# Values estimated by a neural network for materials that may not exist (not calculations)

[ML-r2SCAN] YAl2Si2 in Pmmn: intrinsic resistivity at 300 K = 16.5 uOhm cm
[ML-PBEsol with spin–orbit coupling] Ag2Ga3Al in C2/m: intrinsic resistivity at 300 K = 15.8 uOhm cm
[ML-r2SCAN] ZnPt₄ in Imma, orthorhombic: intrinsic resistivity at 300 K = 19.2 uOhm cm
[ML-r2SCAN] La₄Ca₃Te in I4/mmm, tetragonal: intrinsic resistivity at 300 K = 106 uOhm cm
[ML-r2SCAN] PdIrTe₄ in P2/m, monoclinic: intrinsic resistivity at 300 K = 31.9 uOhm cm
[ML-r2SCAN] SrNiAl in P6̄2m, hexagonal: intrinsic resistivity at 300 K = 36.8 uOhm cm
[ML-PBEsol with spin–orbit coupling] Ca₃Au₈S in I4/mmm, tetragonal: intrinsic resistivity at 300 K = 22.4 uOhm cm
[ML-PBEsol with spin–orbit coupling] Ca₃Hf₄Si₄Ni₃N₆ in R3m, rhombohedral: intrinsic resistivity at 300 K = 36.5 uOhm cm
[ML-r2SCAN] LaRu₃Sn₂ in P6/mmm, hexagonal: intrinsic resistivity at 300 K = 38.3 uOhm cm
[ML-PBEsol with spin–orbit coupling] Mn3Ga2Ir24PtRh9 in C2/m: intrinsic resistivity at 300 K = 47 uOhm cm
[ML-PBEsol] CsAu₉Ga₁₆ in P4/mmm, tetragonal: intrinsic resistivity at 300 K = 26.1 uOhm cm
[ML-r2SCAN] PtRh5S8 in F-43m: intrinsic resistivity at 300 K = 127 uOhm cm
[ML-r2SCAN] Ba₂RhPt₃Sn₄ in P4̄m2, tetragonal: intrinsic resistivity at 300 K = 37.5 uOhm cm
[ML-r2SCAN] PdAu₂ in Fm3̄m, cubic: intrinsic resistivity at 300 K = 3.50 uOhm cm
[ML-r2SCAN] Dy2InN in P63/mmc: intrinsic resistivity at 300 K = 33.2 uOhm cm
[ML-r2SCAN] CaNi₅Si₂ in I4/mmm, tetragonal: intrinsic resistivity at 300 K = 19.9 uOhm cm